Surrogate-model predictions

ML-predicted hybrid DFT (HSE06) predicts that a defect pair of a zinc atom occupying a titanium lattice site and a nitrogen atom occupying an oxygen lattice site in anatase (titanium(IV) oxide) (remark: shallow levels aren't counted) has a (3-/3+) charge transition level above the VBM of 2.48 eV.
ML-hybrid DFT (HSE06) predicts that a defect pair of a tin atom occupying a hafnium lattice site and a lanthanum atom occupying a hafnium lattice site in hafnium(IV) oxide (Pca21) has a binding energy of the complex (energy released on pairing) for neutral defects of 0.25 eV.